The (110) surface of Sr3Ca6Sn2Pb9Se20 [Pm-3m] (from the bulk band edges) was studied in ML-r2SCAN+rVV10, where its E_vac − E_VBM equals 3.91 eV.